Output of a DFT surrogate for real and hypothetical materials (not calculations):

Q: What does ML-HSE06 give for AuCuMgS2 in Pmma?
A: The predicted band-gap energy is 1.79 eV.

Q: What does ML-HSE06 give for IrO6ScY in P-31c?
A: The predicted band-gap energy is 1.88 eV.

Task: estimate the ML-HSE06 result for CuInO2Si2V in C2/m.
Answer: predicted band-gap energy 0.00 eV

Q: What does an ML model of an optimally tuned hybrid with spin-orbit coupling give for Al2O9Y4 in Cm?
A: The predicted band-gap energy is 6.84 eV.

Q: What does ML-HSE06 give for Mg6Sc9NiGe12Rh11 in P-3m1?
A: The predicted band-gap energy is 0.00 eV.

Q: What does ML-HSE06 give for C8H11N3O4 in P21?
A: The predicted band-gap energy is 4.23 eV.

Q: What does ML-HSE06 give for Al4La3Ni3O14 in P1?
A: The predicted band-gap energy is 1.26 eV.

Task: estimate the ML-HSE06 result for C4H8Cl3MnN in Cmc2_1.
Answer: predicted band-gap energy 5.16 eV

Q: What does ML-HSE06 give for ScSi3BPPd5 in Cm?
A: The predicted band-gap energy is 0.00 eV.

Q: What does ML-HSE06 give for LaPt3Se4 in P321?
A: The predicted band-gap energy is 0.00 eV.

Task: estimate the ML-G0W0 with spin-orbit coupling result for HfLu2S5 in C2/m.
Answer: predicted band-gap energy 2.75 eV

Q: What does ML-HSE06 give for Ba7Cl3O10Sb2 in P1?
A: The predicted band-gap energy is 2.47 eV.

Task: estimate the ML-GW (G0W0 from r²SCAN) result for CdGaAsS in R3m.
Answer: predicted band-gap energy 1.57 eV

Task: estimate the ML-HSE06 result for K3P2Pd3 in R-3m.
Answer: predicted band-gap energy 0.00 eV

Task: estimate the ML-HSE06 with spin-orbit coupling result for Hg2Be2ZnAlTe6 in C2.
Answer: predicted band-gap energy 1.13 eV

Task: estimate the ML-HSE06 result for AgCoSiTe3 in Cc.
Answer: predicted band-gap energy 0.97 eV